Estimates, from a fitted model

For each compound: ML-estimated bulk modulus [GPa]; ML-estimated Debye temperature θ_D [K]; ML-estimated energy of formation [eV/atom]; ML-estimated Vickers hardness [GPa]; ML-estimated volume per atom [Å³]
La3.92Ge3Bi0.08S12 = 51 270 -1.6 2.82 23.9
CaReH9 = 29.4 370 -0.20 1.94 9.06
Sb3.9As0.1 = 39.9 210 -0.04 0.74 30.2
Be3GeTe4 = 43.0 250 -0.35 3.17 24.1
Mg0.7C0.3Hf3N4 = 245 530 -1.8 29.3 11.20
GdS2 = 86 310 -2.0 3.46 20.7
Na4Tb2O5 = 80 430 -2.7 3.97 14.42
Na3MnH5 = 25.7 420 -0.21 1.79 12.79
Zn0.03Mg0.97HfF6 (Fm-3m) = 65 390 -4.0 3.61 15.27
Ca3Ho2Si3O12 = 129 550 -3.6 8.5 12.59
SnIrCl6 = 15.6 170 -0.9 1.47 25.4
Dy2Ti1.98Zr0.02O7 = 201 530 -3.6 11.7 11.80
TlFe2C = 117 290 0.24 5.9 13.15
CsZnBr3 (P6_522) = 12.3 120 -1.6 0.58 34.9
Y3TaFe8 (P6_3/mmc) = 121 350 -0.12 7.3 15.67
AlBrO (Pmmn) = 41.8 340 -2.5 3.80 17.83